Estimated by a model fitted to DFT

At the ML-predicted r²SCAN+rVV10 level, the hexagonal YB<sub>2</sub>(11-20)/cubic Laves phase PrPt<sub>2</sub>(110) interface shows a work of separation of 3.4 J m⁻².

At the ML-predicted r²SCAN+rVV10 level, the tetragonal AlInAs<sub>2</sub>(112) [zincblende (110)]/orthorhombic BaMgF<sub>4</sub>(010) interface shows a work of separation of 0.72 J m⁻².

At the ML-predicted r²SCAN+rVV10 level, the tetragonal La<sub>2</sub>O<sub>2</sub>Te(103)/cuprite Cu<sub>2</sub>O(110) interface shows a work of separation of 1.6 J m⁻².

According to ML-predicted r²SCAN+rVV10, the orthorhombic PtSi(011)/wurtzite-derived Mg<sub>2</sub>PN<sub>3</sub>(100) interface (remark: this method failed a lab check: work of separation) has a work of separation of 1.78 J m⁻².

At the ML-predicted r²SCAN+rVV10 level, the rhombohedral Ni<sub>3</sub>Se<sub>2</sub>(10-11)/fcc Au(111) interface shows a work of separation of 1.3 J m⁻².

At the ML-predicted r²SCAN+rVV10 level, the hexagonal Ti<sub>3</sub>Se<sub>4</sub>(10-10)/orthorhombic InGaN<sub>2</sub>(010) [wurtzite (10-10)] interface (remark: this method failed a lab check: work of separation) shows a work of separation of 1.56 J m⁻².

At the ML-predicted r²SCAN+rVV10 level, the monoclinic Gd<sub>3</sub>BiO<sub>3</sub>(001)/orthorhombic GeAsSe(001) interface shows a work of separation of 0.55 J m⁻².

At the ML-predicted r²SCAN+rVV10 level, the TiO<sub>2</sub>(001) (anatase structure)/Rh(111) interface (remark: this method failed a lab check: a work of adhesion's change between two substrates) shows a work of separation of 1.51 J m⁻².

According to ML-predicted r²SCAN+rVV10, the cubic LaMg<sub>2</sub>(111)/zinc-blende AlSb(110) interface (remark: this method failed a lab check: work of separation) has a work of separation of 1.76 J m⁻².

At the ML-predicted r²SCAN+rVV10 level, the hexagonal PtSb(10-11)/tetragonal TiAl(110) interface shows a work of separation of 3.21 J m⁻².

According to ML-predicted r²SCAN+rVV10, Cu(111) on WSi2(101) (molybdenum disilicide structure) (remark: this method has passed no lab check, and failed one on pairs that react) has a work of separation of 3.38 J m⁻².

At the ML-predicted r²SCAN+rVV10 level, Co(0001) on YTaO4(−111) (M′-fergusonite structure) (remark: this method failed a lab check: a work of adhesion's change between two substrates) shows a work of separation of 1.15 J m⁻².

At the ML-predicted r²SCAN+rVV10 level, the cubic Y<sub>2</sub>Ti<sub>2</sub>O<sub>7</sub>(100)/cubic RbBr(100) interface shows a work of separation of 0.64 J m⁻².

According to ML-predicted r²SCAN+rVV10, the rhombohedral RbSmO<sub>2</sub>(10-14)/rhombohedral LaAlO<sub>3</sub>(10-14) interface has a work of separation of 0.98 J m⁻².

At the ML-predicted r²SCAN+rVV10 level, C2/m Nb2Se(100) on Cmcm TlI(010) (remark: this method failed a lab check: work of separation) shows a work of separation of 0.72 J m⁻².

According to ML-predicted r²SCAN+rVV10, the orthorhombic BaPd(010)/hexagonal Ti(0001) interface has a work of separation of 2.05 J m⁻².

At the ML-predicted r²SCAN+rVV10 level, the Nb<sub>2</sub>O<sub>5</sub>(100) (B-type pentoxide type)/Ca(001) interface (remark: this method failed a lab check: a work of adhesion's change between two substrates) shows a work of separation of 2.65 J m⁻².

At the ML-predicted r²SCAN+rVV10 level, the β-Mn-type Mo<sub>3</sub>Al<sub>2</sub>C(100)/orthorhombic BaBr<sub>2</sub>(100) interface (remark: this method failed a lab check: work of separation) shows a work of separation of 0.84 J m⁻².

At the ML-predicted r²SCAN+rVV10 level, the L12 ScRh<sub>3</sub>(100)/tetragonal ZrAl<sub>3</sub>(001) interface shows a work of separation of 6.62 J m⁻².

At the ML-predicted r²SCAN+rVV10 level, the B2 TiRe(110)/cubic LaSn<sub>3</sub>(100) interface shows a work of separation of 3.24 J m⁻².

At the ML-predicted r²SCAN+rVV10 level, the orthorhombic LaRh(001)/α-SnWO<sub>4</sub>(010) interface (remark: this method failed a lab check: work of separation) shows a work of separation of 1.5 J m⁻².

According to ML-predicted r²SCAN+rVV10, the hexagonal Be(0001)/hexagonal Mg(10-11) interface has a work of separation of 1.97 J m⁻².

At the ML-predicted r²SCAN+rVV10 level, the cubic BaF<sub>2</sub>(111)/cubic Rb<sub>2</sub>Se(111) interface shows a work of separation of 0.19 J m⁻².

At the ML-predicted r²SCAN+rVV10 level, P3221 SiO2(01-11) on P213 RuSi(100) shows a work of separation of 1.71 J m⁻².

At the ML-predicted r²SCAN+rVV10 level, the α-Pa(110)/fluorite-type PtIn<sub>2</sub>(111) interface shows a work of separation of 2.62 J m⁻².

At the ML-predicted r²SCAN+rVV10 level, the ZrC(110) (rock salt type)/CoAl(110) interface (remark: this method has passed no lab check, and failed one on pairs that react) shows a work of separation of 3.79 J m⁻².

At the ML-predicted r²SCAN+rVV10 level, the rhombohedral PdCoO<sub>2</sub>(01-12)/rhombohedral Ni<sub>3</sub>S<sub>2</sub>(01-12) interface shows a work of separation of 1.95 J m⁻².

According to ML-predicted r²SCAN+rVV10, the rhombohedral PtTe(0001)/Pu2C3-type Y<sub>2</sub>C<sub>3</sub>(110) interface has a work of separation of 1.75 J m⁻².

At the ML-predicted r²SCAN+rVV10 level, R3m NiS(10-11) on P63/mmc Zr(10-10) shows a work of separation of 4.3 J m⁻².

According to ML-predicted r²SCAN+rVV10, the hexagonal TaB<sub>2</sub>(0001)/hexagonal ZnO(10-10) interface (remark: this method failed a lab check: work of separation) has a work of separation of 3.29 J m⁻².

At the ML-predicted r²SCAN+rVV10 level, the Y<sub>2</sub>Si<sub>2</sub>O<sub>7</sub>(110) (thortveitite type)/V(110) interface (remark: this method failed a lab check: a work of adhesion's change between two substrates) shows a work of separation of 1.64 J m⁻².

According to ML-predicted r²SCAN+rVV10, the β′-NbRu(111)/rhombohedral NaTmS<sub>2</sub>(0001) interface (remark: this method failed a lab check: work of separation) has a work of separation of 1.64 J m⁻².